Surrogate-model predictions

compound, system, theory, migration barrier [eV]
zinc-blende GaAs, "migration of the Ba_Ga–V_Ga pair, net charge -4", ML-predicted r2SCAN, 2.48